Neural-network predictions.

With ML-r²SCAN+U, we obtain for Mg₉Cr₁₀Fe₃O₄₂ [Pm] a m_h of 19.9 m_e.

With ML-r²SCAN+rVV10, we obtain for Li₅GaS₄ [P4̄2m] a direction-averaged coefficient of linear thermal expansion (CLTE) at 300 K of 21.3 ppm/K.

With ML-DFT-HSE06, we obtain for Al₃AuO [Cmcm] an estimated bandgap energy of 0.00 eV.

With ML-r²SCAN+rVV10 with HSE06 band edges, we obtain for In₂Si₂O₇(110) deposited on BaCu₂Se₂(001) a VBO (In₂Si₂O₇ − BaCu₂Se₂) of -3.50 eV.

With ML-DFT-r2SCAN, we obtain for SrAu₆Ga₂(001) [C2/m] a work function Φ of 3.88 eV.

With ML-r²SCAN+rVV10 with HSE06 band edges, we obtain for the PrPt₂(100)/BaMoO₄(001) contact (remark: this method failed a lab check; 4f levels left out) an n-type Schottky barrier of 0.86 eV.

Calculations on crystalline IrTc on amorphous Al2O3 with ML-DFT-r2SCAN (remark: a learned potential made the glass) yield an unrelaxed work of adhesion of 1.75 J/m^2.

With ML-r²SCAN+rVV10, we obtain for the NiAl(110)/single-layer BiOCl contact a rigid work of separation of 0.25 J/m^2.